Values estimated by a neural network for known or invented materials.

According to ML-r2SCAN with HSE06 band edges, Si on V's site in SrVO2(SeO3)F [Pbca] (in the growth that favours it most) (remark: further charges may be stable) has a formation energy with the Fermi level at midgap of 2.0 eV.
At the ML-r2SCAN with HSE06 band edges level, S on V's site in CsBeVHgS5 [R3m] (in the growth that favours it most) (remark: further charges may be stable) shows a formation energy with the Fermi level at midgap of 1.4 eV.
At the ML model of the study of a defect (r2SCAN, against HSE06's band edges) level, Sb_Hf in MgHfN2 [I41/amd] (remark: further charges may be stable) shows a ΔHf of the defect at EF = E_VBM + Eg/2 in its most favorable growth limit of 2.0 eV.
According to ML-r2SCAN+rVV10 with HSE06 band edges, K vacancy in KAuSe [Cmcm] (in the growth that favours it most) (remark: further charges may be stable) has a formation energy with the Fermi level at midgap of 0.1 eV.
At the ML-r2SCAN with HSE06 band edges level, Er_Rb in RbErO2 [C2/c] (in the growth that favours it most) (remark: further charges may be stable) shows a formation energy with the Fermi level at midgap of 0.8 eV.
At the ML-r2SCAN with HSE06 band edges level, In_Ba in Ba2InTaO6 [C2/m] (in the growth that favours it most) (remark: further charges may be stable) shows a formation energy with the Fermi level at midgap of 1.6 eV.
At the ML-r2SCAN with HSE06 band edges level, In_Al in InAl4P5 [Imm2] (in the growth that favours it most) (remark: further charges may be stable) shows a formation energy with the Fermi level at midgap of 0.1 eV.
According to an ML model of the study of a defect (r2SCAN+rVV10, against HSE06's band edges), H_i in BeCN2 [Cmc21] (remark: further charges may be stable) has a ΔHf of the defect at EF = E_VBM + Eg/2 in its most favorable growth limit of 1.4 eV.